Machine-learning estimates, not calculations

{"formula": "monoclinic ZrO2", "sg": "P21/c", "case": "In on Zr's site next to N on O's site", "xc": "estimated HSE06", "complex binding energy (In_Zr[−] + N_O[5+] → (In_Zr-N_O)[4+], positive means attraction) [eV]": 1.61}
{"formula": "4H-carborundum", "case": "pair made of an I substitutional on Si and a Se substitutional on C (I_Si–Se_C)", "xc": "ML-HSE06", "complex binding energy (I_Si[+] + Se_C[2+] → (I_Si-Se_C)[3+], positive means attraction) [eV]": -0.56}
{"formula": "c-elemental silicon", "case": "pair made of substitutional Zn and a N interstitial defect (Zn_Si–N_i)", "xc": "ML-HSE06", "complex binding energy (Zn_Si[−] + N_i[+] → (Zn_Si-N_i)[0], positive means attraction) [eV]": 1.55}
{"formula": "alpha-quartz SiO2", "sg": "P3221", "case": "Ca on Si's site next to a vacancy of O", "xc": "estimated HSE06", "complex binding energy (Ca_Si[−] + V_O[0] → (Ca_Si-V_O)[−], positive means attraction) [eV]": 3.17}
{"formula": "bixbyite In2O3", "sg": "Ia-3", "case": "Si on In's site next to interstitial H", "xc": "ML-HSE06", "complex binding energy (Si_In[+] + H_i[+] → (Si_In-H_i)[2+], positive means attraction) [eV]": 0.3}
{"formula": "monoclinic HfO2", "sg": "P21/c", "case": "P on O's site next to interstitial K", "xc": "ML-predicted HSE06", "complex binding energy (Fermi energy at mid-gap, positive means attraction) [eV]": 0.51}
{"formula": "wurtzite AlN", "sg": "P63mc", "case": "Ta on Al's site next to Zn on Al's site", "xc": "surrogate HSE06", "complex binding energy (Ta_Al[2+] + Zn_Al[−] → (Ta_Al-Zn_Al)[+], positive means attraction) [eV]": 1.17}
{"formula": "HfZrO4", "sg": "Pc", "case": "Fe on Hf's site next to Y on Hf's site, an ordered alloy", "xc": "ML-estimated HSE06", "complex binding energy (Fermi level at the host's own trapped hole's level, positive means attraction) [eV]": 0.25}
{"formula": "diamond-cubic germanium", "case": "pair made of substitutional Al and substitutional Zn (Al_Ge–Zn_Ge)", "xc": "estimated HSE06", "complex binding energy (Al_Ge[−] + Zn_Ge[2−] + h⁺ → (Al_Ge-Zn_Ge)[2−], positive means attraction) [eV]": -0.41}
{"formula": "zinc-blende gallium monoarsenide", "sg": "F-43m, no. 216", "case": "pair made of a Ba substitutional on Ga and a Cu substitutional on Ga (Ba_Ga–Cu_Ga)", "xc": "ML-predicted HSE06", "complex binding energy (neutral pair from neutral constituents, positive means attraction) [eV]": 0.74}
{"formula": "alpha-gallium mononitride", "case": "pair made of a Cu substitutional on Ga and a Si substitutional on Ga (Cu_Ga–Si_Ga)", "xc": "estimated HSE06", "complex binding energy (Cu_Ga[0] + Si_Ga[+] → (Cu_Ga-Si_Ga)[+], positive means attraction) [eV]": 0.21}
{"formula": "alpha-Al2O3", "sg": "R-3c", "case": "Fe on Al's site next to interstitial H", "xc": "ML-predicted HSE06", "complex binding energy (neutral pair from neutral constituents, positive means attraction) [eV]": 3.04}